Estimated by a model fitted to DFT

{"compound": "monoclinic hafnia", "system": "La on the Hf site paired with N in an interstitial position", "method": "ML-HSE06", "remark": "shallow levels aren't counted", "transition level above valence band (-2/-4) [eV]": 3.92}
{"compound": "beta-silicon nitride", "system": "Mn on the Si site paired with P on the Si site", "method": "ML-estimated HSE06", "remark": "shallow levels aren't counted", "transition level above valence band (+2/+1) [eV]": 0.52}
{"compound": "alpha-Al2O3", "space_group": "R-3c", "system": "Sr on Al's site next to Y on Al's site", "method": "surrogate HSE06", "remark": "shallow levels aren't counted", "transition level above valence band (+2/+1) [eV]": 0.38}
{"compound": "Si (silicon)", "system": "Cl in an interstitial position paired with Mn in an interstitial position", "method": "ML-estimated HSE06", "remark": "shallow levels aren't counted", "transition level above valence band (+2/+1) [eV]": 0.51}
{"compound": "rutile germania", "space_group": "#136", "system": "N on the O site paired with Se on the O site", "method": "ML-predicted HSE06", "remark": "shallow levels aren't counted", "transition level above valence band (+2/+1) [eV]": 0.99}
{"compound": "β-silicon carbide", "system": "Li on the Si site paired with P on the Si site", "method": "ML-HSE06", "remark": "shallow levels aren't counted", "transition level above valence band (+1/0) [eV]": 0.12}
{"compound": "ZnO (zinc oxide)", "system": "C on the O site paired with Cu on the Zn site", "method": "surrogate HSE06", "remark": "shallow levels aren't counted", "transition level above valence band (+4/+3) [eV]": 0.36}
{"compound": "monoclinic zirconium dioxide", "space_group": "#14", "system": "Zn on the Zr site paired with Zn on the Zr site", "method": "surrogate HSE06", "remark": "shallow levels aren't counted", "transition level above valence band (-1/-2) [eV]": 1.43}